Estimated by a model fitted to DFT

crystal; method; remark; ideal work of separation [J/m^2]
Pm-3n Nb3Ge(100) on Pm-3m TlCl(100); estimated r²SCAN+rVV10; this method failed a lab check: work of separation; 0.97
Ga(010) bonded to NiSi(210); estimated r²SCAN+rVV10; this method has passed no lab check, and failed one on pairs that react; 2.25
R-3m NaErS2(10-14) on a Pnma CaZrO3(010) substrate; estimated r²SCAN+rVV10; -; 1.53
P2_1/m TaSe3(10-2) on a Fm-3m ZrO2(110) substrate; estimated r²SCAN+rVV10; this method failed a lab check: work of separation; 0.32